Machine-learning estimates, not calculations

orthorhombic Ru₂Si(001) grown on cubic Sr₃SnO(100); ML-predicted r2SCAN+rVV10; work per unit area to separate the interface into two free surfaces: 2.26 J/m2